Surrogate-model predictions

According to ML-predicted HSE06, Sn on Hf's site next to a vacancy of O in HfO2 (Pca21) (remark: shallow levels aren't counted) has a (-/2-) defect level above the top of the valence band of 4.82 eV.